Estimated by a model fitted to DFT

Formula	Theory	Remark	Interfacial work of separation [J m⁻²]
P63/mmc VP(10-10) on Pnma TiB(101)	surrogate r2SCAN+rVV10	-	3.39
Fd-3m ZnGa2O4 (111)/P4_2/mnm TiO2 (110) stack	surrogate r2SCAN+rVV10	-	1.24
P4_12_12 Ti5Si4 (100)/R-3m Sr2NI (0001) stack	surrogate r2SCAN+rVV10	this method failed a lab check: work of separation	0.76
Fm-3m ScSe (100)/F-43m CdS (100) stack	surrogate r2SCAN+rVV10	this method failed a lab check: work of separation	0.93
Fm-3m Rh (100)/I-4 ZnIn2Te4 (001) stack	surrogate r2SCAN+rVV10	this method failed a lab check: work of separation	2.67
P4/mmm MnAl (001)/P2_1/m PbTi3O7 (001) stack	surrogate r2SCAN+rVV10	this method failed a lab check: work of separation	1.91
P4_2/mnm CoGa3 (111)/P6_3mc BeO (10-10) stack	surrogate r2SCAN+rVV10	this method failed a lab check: work of separation	0.73
F-43m SiGe(110) on I-42d AgAlTe2(101)	surrogate r2SCAN+rVV10	-	1.13
P213 PdGa(100) on Pm-3m Ca3SnO(100)	surrogate r2SCAN+rVV10	this method failed a lab check: work of separation	1.34
Pa-3 PdSb2 (111)/P6_3/mmc AlTi4N3 (0001) stack	surrogate r2SCAN+rVV10	-	3.46
I-42m Zr3GeO8(103) on R-3m CaCN2(11-20)	surrogate r2SCAN+rVV10	-	1.27
Pmn2_1 AgCu2PS4 (010)/P-3m1 MgCl2 (0001) stack	surrogate r2SCAN+rVV10	-	0.23